Estimates for ideal, clean interfaces

Cu₃Au (111)/Si-terminated La₂SiO₅ (010) by ML-r2SCAN+rVV10 (remark: this method failed a lab check: a work of adhesion's change between two substrates) => work of separation 0.84 J/m²